All values below are estimates from a machine-learned model of what the named method would give, not calculations or measurements. Some random noise has been added.

With estimated r2SCAN, the work of separation (relaxed separated slabs minus the joined interface, per unit area, with the impurity on its preferred side) for Sn(100)/rock salt-type ZrN(001) with O at a dose of 1.1e15 cm^-2 between film and substrate (remark: not checked against measurements) is 0.17 J/m2.
We consider Sn(100)/ZrO2(001) (tetragonal zirconia structure) with Al at 1/3 monolayer coverage between film and substrate (remark: not checked against measurements), for which the estimated r2SCAN separation energy per unit area (after relaxation, impurity kept on the side that minimizes the energy) is 0.8 J/m².
The estimated r2SCAN+rVV10 number for the relaxed film-substrate work of separation of the Sr(111)/W2B(101) (CuAl2 structure) boundary decorated with 10.7 atoms of Mn per square nanometre (remark: this method has passed no lab check, and failed one on pairs that react) is 2.64 J/m².
The short answer is that the estimated r2SCAN relaxed work of separation (cost per unit area of detaching the film, with the impurity on the more favourable face) for the Rh(111)/IrO2(101) (rutile structure) junction incorporating a sheet density of 7.1e14 H atoms per cm² (remark: not checked against measurements) is about 1.8 J/m².
Turning to interstitial O at the boundary between Si(110) and a film of Ti3Cu4 (remark: an idealized interface), the estimated r2SCAN bulk-to-interface segregation energy amounts to -1.7 eV.
According to estimated HSE06, the interstitial trapping energy (energy before capture minus energy after, neutral charge states throughout) for the Cu_i defect added to a vacancy decorated with three Ge on adjacent substitutional sites in Si equals 3.68 eV.
